Machine-learning estimates, not calculations

When Mo(C) diffusing via V(C) with charge -2 in SiC (space group F-43m) (3C) is calculated with ML-estimated r2SCAN, the rate-limiting migration barrier is 4.47 eV.
We ran ML-predicted HSE06 on an interstitial Co atom paired with an extra K atom between lattice sites at nearest-neighbour distance in c-Si and found that its complex binding energy, Co_i(0) + K_i(+1) + e⁻ → Co_i–K_i(0) is 0.2 eV.
We ran ML-estimated HSE on diffusion of interstitial vanadium in HfSiO₄ (space group I4₁/amd) (zircon-type, q=+3) and found that its migration barrier is 0.75 eV.
When the first-neighbour pair formed by S occupying one C site and substitutional Li on the C site in diamond (C) is calculated with ML-predicted HSE06, the binding energy (attraction positive) for Li_C(-3) + S_C(+1) → Li_C–S_C(-2) is 4.73 eV.
We ran ML-HSE06 on the Zr_Ti-V_O pair in rutile TiO2 (space group P42/mnm) and found that its fixed-charge binding energy (q = +2) is -0.15 eV.
We ran ML-predicted HSE06 on the first-neighbour pair formed by the Cl_i defect and substitutional Y on the Ga site in wurtzite GaN and found that its fixed-charge binding energy for Y_Ga(0) + Cl_i(-1) → Y_Ga–Cl_i(-1) is 0.58 eV.
When the Te_As-Ti_Ga pair in ZB GaAs is calculated with ML-estimated HSE06, the binding energy for E_F pinned at mid-gap is 0.15 eV.
We ran ML-predicted HSE06 on the Zn_Al-Na_i pair in alpha-Al2O3 and found that its binding energy with the Fermi level at the conduction band's bottom is 0.45 eV.
We ran ML-HSE06 on P on S's site next to Si on Mo's site in bulk 2H-MoS2 and found that its binding energy (attraction positive) for P_S(-1) + Si_Mo(-1) → P_S–Si_Mo(-2) is -0.15 eV.
We ran ML-HSE06 on As on Hf's site next to Ta on Hf's site in Hf0.5Zr0.5O2 in hafnia's polar orthorhombic form, with Hf and Zr in alternate (001) planes and found that its binding energy of the complex formed via As_Hf(-3) + Ta_Hf(-3) → As_Hf–Ta_Hf(-6) is -0.61 eV.
When the first-neighbour pair formed by Ca at a site normally held by Zr and interstitial Cr in monoclinic ZrO2 is calculated with ML-HSE06, the complex binding energy with E_F at mid-gap is 1.33 eV.
We ran ML-estimated HSE06 on a complex of Si replacing a B atom and Ta on the B site in h-BN (space group P63/mmc) (remark: shallow levels aren't counted) and found that its (-1/-2) level measured from the valence band maximum is 5.53 eV.
We ran ML-r2SCAN on vacancy-mediated I diffusion in HfO2 (space group Pca21) (polar orthorhombic, on O's site, paired with a vacancy of O, charge +3) and found that its activation energy for migration is 2.06 eV.
When a complex of a N_O substitution and scandium substituting for silicon in α-quartz SiO2 is calculated with ML-HSE06 (remark: shallow levels aren't counted), the E(+1/0) − E_VBM is 1.73 eV.
When the Ca_Al-Sn_Al pair in 2H-AlN is calculated with ML-predicted HSE06 (remark: shallow levels aren't counted), the ε(+2/+1) referenced to the valence band edge is 0.11 eV.
When interstitial P carrying total charge +3 in In2O3 (space group Ia-3) (bixbyite) is calculated with surrogate r2SCAN, the rate-limiting migration barrier is 1.62 eV.
When the Mg-on-Ga substitution adjacent to Re on the Ga sublattice in β-Ga2O3 is calculated with ML-predicted HSE06, the stabilization energy of the pair in Mg_Ga(-1) + Re_Ga(+3) → Mg_Ga–Re_Ga(+2) is 1.19 eV.
We ran ML-estimated r2SCAN on mobile interstitial Hf carrying total charge +4 in Sc2O3 (space group Ia-3) (bixbyite) and found that its migration barrier is 2.38 eV.
When a nearest-neighbor pair of a La_Ge substitution and Ga on the O site in rutile GeO2 is calculated with ML-HSE06 (remark: shallow levels aren't counted), the transition level below conduction band (+2/0) is 1.41 eV.
We ran ML-estimated HSE06 on Cd on Be's site next to O on Be's site in α-BeO and found that its binding energy (Fermi level at the valence band's top) is -0.52 eV.
We ran ML-estimated r2SCAN on interstitial Co diffusion in ZnSe (space group F-43m) (zinc-blende, charge +3) and found that its migration enthalpy is 0.78 eV.
We ran ML-estimated HSE06 on the Br_O-Si_Ga pair in InGaZnO4 (space group P2/m) (an ordered alloy) and found that its complex binding energy with E_F at the valence band's top is -0.85 eV.
When interstitial As atoms, q = +1 in GaP (space group F-43m) (zinc-blende) is calculated with ML-estimated r2SCAN, the migration barrier is 0.72 eV.
We ran estimated HSE06 on a single I atom replacing Ge and the As_Ge substitutional defect side by side in germanium and found that its binding energy (positive if they attract) (As_Ge(+1) + I_Ge(+1) + 2 e⁻ → As_Ge–I_Ge(0)) is 0.83 eV.
When a vacancy left by a missing O atom adjacent to interstitial Fe in hexagonal La2O3 (space group P-3m1) is calculated with ML-estimated HSE06 (remark: shallow levels aren't counted), the position of the +4/+3 level above the VBM is 2.23 eV.
When the F_O-P_O pair in tetragonal SrTiO3 is calculated with ML-estimated HSE06, the binding energy (positive if they attract) (F_O(+1) + P_O(+7) → F_O–P_O(+8)) is -0.26 eV.
We ran surrogate HSE06 on Ti on the Zn sublattice with a single Mn interstitial as its nearest neighbour in wurtzite ZnO (remark: shallow levels aren't counted) and found that its transition level for +3/+2 relative to the VBM is 1.01 eV.